AgMg(110)/β-gallia-type Ga2O3(100) interface | ML-r2SCAN+rVV10 (remark: this method failed a lab check) | work of separation W_sep 1.0 J m⁻²
hexagonal WB2(10-12) deposited on hexagonal K3As(0001) | ML-r2SCAN+rVV10 with HSE06 band edges (remark: this method failed a lab check) | φ_Bn -0.1 eV
(001)-oriented Y11Se8S8 surface (space group P-4) | an ML model of the study of adsorption in HSE06 (starting from r2SCAN's structures) | HSE06 adsorption energy of N 0.2 eV
amorphous Si0.64Zr0.28Ca0.08O0.475N0.964 | ML-r2SCAN with HSE06's shift (remark: a learned potential made the glass; this method failed a lab check) | estimated Tauc optical gap 3.6 eV